crystal	symmetry	functional	shear modulus [GPa]
BaMg(SO4)2	R-3	ML-r2SCAN	38
Ca2CuZn2AsP2	P63mc, hexagonal	ML-r2SCAN	49
KRbAl2Ge2Te5S	P4/mcc	ML-r2SCAN	11
Zr3Te2S4	P3m1	ML-r2SCAN	16
Ba2IrO5	Pnma, orthorhombic	ML-r2SCAN	45
Ti8Zr7N6	R-3m, rhombohedral	ML-r2SCAN	83
FeBe2Si3	I4cm, tetragonal	ML-r2SCAN	122
Ba3Au3Ga2	I4/mmm, tetragonal	ML-r2SCAN	12
Li2Ca3SiNi6O12	P21, monoclinic	ML-r2SCAN+U	62
Mg3GeO5	P63mc, hexagonal	ML-r2SCAN	57
CaGe(PO4)2	C2/m, monoclinic	ML-r2SCAN+U	65
Cu5AgBe4	P4/m, tetragonal	ML-r2SCAN	64